Rough figures, taken from calculations and perturbed at random

{"compound": "wurtzite GaN", "space_group": "P63mc, No. 186", "system": "In–B defect pair (In_Ga–B_Ga)", "method": "approximate HSE06 hybrid DFT", "Eb (isolated defects minus complex) for (B_Ga–In_Ga)⁰ from B_Ga⁰ + In_Ga⁰ [eV]": 0.19}